Machine-learning estimates, not calculations

Task: estimate the surrogate HSE06 result for the Mg-on-Y substitution next to the Cl_O substitutional defect in cubic Y2O3.
Answer: binding energy of the -1 complex 0.91 eV

Task: estimate the ML-estimated HSE06 result for a nearest-neighbor pair of Ta replacing a Ga atom and Mn on the Ga site in wurtzite GaN (remark: shallow levels aren't counted).
Answer: +2/+1 ionization level above the VBM 0.73 eV

Q: What does estimated r2SCAN give for interstitial vanadium diffusion in tetragonal germania (GeO2) (P4_2/mnm, No. 136) (rutile, q = +4)?
A: The migration barrier is 0.83 eV.

Task: estimate the ML-HSE06 result for substitutional Zr on the Si site directly beside Se on the O sublattice in α-quartz SiO2.
Answer: binding energy (positive if they attract) (Se_O(0) + Zr_Si(-1) + e⁻ → Se_O–Zr_Si(-2)) 1.16 eV

Q: What does ML-predicted r2SCAN give for P migration by the interstitial mechanism in Si3N4 (P63/m) (β-phase, charge +3)?
A: The diffusion barrier is 0.57 eV.

Q: What does estimated HSE06 give for the nearest-neighbour pair of one Li atom in an interstitial position and a single Sn atom replacing Zn in wurtzite ZnO?
A: The binding energy for Sn_Zn(+2) + Li_i(+1) → Sn_Zn–Li_i(+3) is -0.95 eV.

Task: estimate the ML-estimated HSE06 result for N on O's site next to Y on Zr's site in Hf0.5Zr0.5O2 in hafnia's polar orthorhombic form, with Hf and Zr in alternate (001) planes (remark: shallow levels aren't counted).
Answer: +3/+2 thermodynamic level (from VBM) 1.31 eV

Task: estimate the ML-estimated r2SCAN result for interstitial N atoms [+1] in SiC (4H).
Answer: rate-limiting migration barrier 2.48 eV

Task: estimate the surrogate HSE06 result for the 0 state of the Al interstitial in bulk hexagonal BN.
Answer: migration barrier 0.37 eV

Task: estimate the ML-estimated HSE06 result for the F_O-Na_In complex in bixbyite In2O3 (remark: shallow levels aren't counted).
Answer: +2/+1 level, VBM-referenced 0 eV

Task: estimate the ML-predicted r2SCAN result for interstitial Fe diffusion in MgO (Fm-3m) (rock-salt, charge +3).
Answer: migration energy 0.88 eV

Q: What does ML-r2SCAN give for vacancy-assisted Ta on Cd sites (with V_Cd) in the -2 charge state in CdTe (F-43m) (zinc-blende)?
A: The diffusion barrier is 1.4 eV.

Q: What does ML-HSE06 give for B on Ga's site next to Cd on Zn's site in crystalline InGaZnO4, with Ga and Zn ordered in rows?
A: The binding energy associated with B_Ga(0) + Cd_Zn(0) → B_Ga–Cd_Zn(0) is 0.21 eV.

Task: estimate the ML-HSE06 result for the first-neighbour pair formed by Cu on the Ga sublattice and Y at a site normally held by Ga in cubic GaAs.
Answer: binding energy (attraction positive) for Cu_Ga(-2) + Y_Ga(0) → Cu_Ga–Y_Ga(-2) 0.08 eV

Q: What does surrogate HSE06 give for the 1NN complex of substitutional In on the Ga site with substitutional As on the Ga site in β-Ga2O3?
A: The binding energy (positive if they attract) (As_Ga(+2) + In_Ga(0) → As_Ga–In_Ga(+2)) is 0.05 eV.

Q: What does ML-estimated HSE06 give for Te at a site normally held by O paired with Na at an interstitial site at nearest-neighbour distance in monoclinic HfO2?
A: The binding energy (positive if they attract) (Fermi level at the host's own trapped hole's level) is -1.66 eV.

Q: What does ML-predicted HSE06 give for S on O's site next to interstitial Cu in wurtzite BeO (P63mc)?
A: The energy gain upon S_O(+1) + Cu_i(+2) → S_O–Cu_i(+3) is -0.47 eV.

Q: What does ML-estimated r2SCAN give for vacancy-mediated F diffusion in TiSi2 (Fddd) (C54, on Ti's site, paired with a vacancy of Ti)?
A: The migration energy is 3.88 eV.

Q: What does estimated r2SCAN give for interstitial Co atoms carrying total charge +3 in La2O3 (hexagonal)?
A: The migration barrier is 1.44 eV.

Q: What does estimated r2SCAN give for As_O + V_O complex with charge -1 in Al2O3 (C2/m) (θ-phase)?
A: The migration enthalpy is 4.17 eV.

Task: estimate the ML-HSE06 result for S on O's site next to Ti on Hf's site in HfSiO4 (I41/amd).
Answer: binding energy of the pair in charge state 0 0.69 eV

Q: What does ML-estimated r2SCAN give for the interstitial P atom, q = +1 in MoS2 (bulk 2H)?
A: The migration energy is 1.1 eV.

Q: What does estimated r2SCAN give for interstitially diffusing As in the +1 charge state in SnO2 (P42/mnm) (rutile)?
A: The migration barrier is 0.75 eV.

Task: estimate the ML-HSE06 result for S substituting for O and one I atom in place of a host O atom side by side in orthorhombic Si2N2O (remark: shallow levels aren't counted).
Answer: thermodynamic +2/+1 level above the valence band 0.51 eV